Estimated by a model fitted to DFT

* monoclinic HfO2 (P21/c), Al on Hf's site next to Br on O's site: ML-estimated HSE complex binding energy (energy released on pairing) for neutral defects 6.13 eV
* 2H-MoS2 (P63/mmc), Ag on Mo's site next to interstitial Cr: ML-predicted HSE complex binding energy (energy released on pairing) for neutral defects 2.96 eV
* α-quartz SiO2 (P3_221), Sb_Si–Al_Si center: estimated HSE complex binding energy (energy released on pairing) for neutral defects 4.63 eV
* C (Fd-3m), Sc on C's site next to interstitial N: ML-HSE (remark: shallow levels aren't counted) trap level E_t − E_v (+/0) 1.22 eV
* wurtzite GaN, Mo_Ga–C_Ga center: estimated HSE complex binding energy (energy released on pairing) for C_Ga⁺ + Mo_Ga⁰ ⇌ (C_Ga-Mo_Ga)⁺ 0.61 eV
* cubic In2O3, Si_In–Be_In center: estimated HSE (remark: shallow levels aren't counted) trap level E_t − E_v (2+/+) 0.89 eV
* monoclinic ZrO2, Ti_Zr–Lu_Zr center: ML-HSE (remark: shallow levels aren't counted) trap level E_t − E_v (0/-) 0.63 eV
* w-AlN, Sn_Al–Mn_Al center: ML-estimated HSE complex binding energy (energy released on pairing) for Mn_Al⁰ + Sn_Al⁺ ⇌ (Mn_Al-Sn_Al)⁺ 0.09 eV
* alpha-Ge, Pt_Ge–Ga_Ge center: ML-estimated HSE complex binding energy (energy released on pairing) for neutral defects 0.58 eV
* rocksalt TaC, C-vacancy-assisted migration of C-site Mn: estimated r²SCAN migration barrier 5.55 eV
* β-Ga2O3 (C2/m), Sn_Ga–Sc_Ga center: ML-estimated HSE complex binding energy (energy released on pairing) for neutral defects 0 eV
* wurtzite BeO, O-vacancy-assisted migration of O-site F, 3+ charge state: estimated HSE migration barrier 1.95 eV
* zincblende GaAs (F-43m), Ti_Ga–Re_Ga center: surrogate HSE complex binding energy (energy released on pairing) for n-type limit, E_F = E_c 0.24 eV
* rhombohedral perovskite LaAlO3, Y_Al–Y_Al center: ML-HSE complex binding energy (energy released on pairing) for Y_Al⁺ + Y_Al⁺ ⇌ (Y_Al-Y_Al)²⁺ 0.06 eV
* 4H-SiC, Fe_i–Si_C center: ML-HSE complex binding energy (energy released on pairing) for Si_C⁺ + Fe_i²⁺ ⇌ (Si_C-Fe_i)³⁺ 0.96 eV
* garnet Y3Al5O12, Sb_i migration, 1- charge state: ML-predicted HSE migration barrier 0.64 eV
* zincblende BN, Cr_i migration, 1+ charge state: ML-estimated r²SCAN migration barrier 2 eV
* romarchite (SnO), Ga_O–B_Sn center: surrogate HSE complex binding energy (energy released on pairing) for B_Sn⁻ + Ga_O⁺ ⇌ (B_Sn-Ga_O)⁰ 1.71 eV
* hexagonal La2O3, Cr_i–Re_La center: ML-estimated HSE (remark: shallow levels aren't counted) trap level E_t − E_v (2-/3-) 4.92 eV
* ZrSiO4 (I4_1/amd), C_i–V_Si center: estimated HSE (remark: shallow levels aren't counted) trap level E_t − E_v (2-/3-) 4.35 eV
* diamond cubic Si (Fd-3m), Ni_i–O_Si center: estimated HSE complex binding energy (energy released on pairing) for O_Si⁻ + Ni_i⁰ ⇌ (O_Si-Ni_i)⁻ 0.99 eV
* HfZrO4 (Pc), Ti_Zr–Mg_Hf center, compositionally ordered alloy: ML-predicted HSE complex binding energy (energy released on pairing) for Mg_Hf⁺ + Ti_Zr⁺ ⇌ (Mg_Hf-Ti_Zr)²⁺ 0.26 eV
* rutile GeO2 (P42/mnm), Ba on Ge's site next to Y on Ge's site: surrogate HSE (remark: shallow levels aren't counted) trap level E_t − E_v (2+/+) 0.15 eV
* ZB InP, Ga_P–Cl_P center: surrogate HSE complex binding energy (energy released on pairing) for Cl_P²⁺ + Ga_P²⁻ ⇌ (Cl_P-Ga_P)⁰ 1.22 eV
* zincblende GaSb, Sn_i migration, neutral charge state: estimated r²SCAN migration barrier 0.73 eV
* cubic ZnSe, Mn_Zn–Ca_Zn center: ML-predicted HSE complex binding energy (energy released on pairing) for Ca_Zn⁰ + Mn_Zn⁰ ⇌ (Ca_Zn-Mn_Zn)⁰ 0.12 eV
* θ-Al2O3 (C2/m), Sb_Al–Ge_Al center: estimated HSE (remark: shallow levels aren't counted) trap level E_t − E_v (-/3-) 6.53 eV
* wurtzite ZnO (P63mc), Ni on Zn's site next to interstitial F: surrogate HSE complex binding energy (energy released on pairing) for neutral defects 0.44 eV
* zincblende GaP, Ga-vacancy-assisted migration of Ga-site Li, 5- charge state: ML-r²SCAN migration barrier 1.8 eV
* beta-Si3N4, Sn_Si–C_Si center: estimated HSE (remark: shallow levels aren't counted) trap depth E_c − E_t (0/2-) 1.83 eV
* InGaZnO4 (P2/m), Mn_Zn–Hf_In center, compositionally ordered alloy: ML-predicted HSE (remark: shallow levels aren't counted) trap level E_t − E_v (2+/+) 0.94 eV
* cubic Y2O3, Sn_Y–Al_Y center: surrogate HSE complex binding energy (energy released on pairing) for neutral defects 0.38 eV